Surrogate-model predictions

compound	method	work of separation per unit area [J m-2]
Pbam Ru5Si3(010) on Fm-3m YB12(100)	ML-r2SCAN+rVV10	4.53
Cs (100) [Im-3m] on TbHg (111) [Pm-3m]	ML-r2SCAN+rVV10	0.69